Surrogate-model predictions

We ran ML-predicted hybrid DFT (HSE06) on the (W_Hf + Te_O) complex in m-hafnium oxide and found that its binding energy Eb for (Te_O-W_Hf)′′′ formed from Te_O′′ + W_Hf′ (isolated defects minus complex) is 1.7 eV.
When the (Zr_Ga + Fe_Ga) complex in wurtzite gallium nitride is calculated with ML-predicted hybrid DFT (HSE06), the binding energy Eb for (Fe_Ga-Zr_Ga)^{×} formed from Fe_Ga′ + Zr_Ga^{•} (isolated defects minus complex) is 0.71 eV.
When Lu migration by the vacancy mechanism in SiC in P63mc (4H, on C's site, paired with a vacancy of C, charge +1) is calculated with ML-estimated DFT (r2SCAN), the migration barrier is 6.35 eV.
When the (In_Ge + Be_Ge) complex in germanium-I is calculated with estimated hybrid DFT (HSE06), the binding energy Eb for (Be_Ge-In_Ge)′′ formed from Be_Ge′′ + In_Ge′ + h⁺ (isolated defects minus complex) is -0.21 eV.
When Hf on Al's site next to Y on Al's site in alpha-Al2O3 in R-3c is calculated with ML-predicted hybrid DFT (HSE06) (remark: shallow levels aren't counted), the transition level ε(2+/1+) measured from the VBM is 0.12 eV.
We ran ML-hybrid DFT (HSE06) on the (Li_i + H_i) complex in β-gallium oxide in C2/m (remark: shallow levels aren't counted) and found that its transition level ε(2+/0) measured from the VBM is 4.06 eV.
When Na on Zr's site next to interstitial Mn in monoclinic ZrO2 in P21/c is calculated with ML-predicted hybrid DFT (HSE06), the binding energy Eb for (Na_Zr-Mn_i)^{•} formed from Na_Zr′ + Mn_i^{••} (isolated defects minus complex) is 3.35 eV.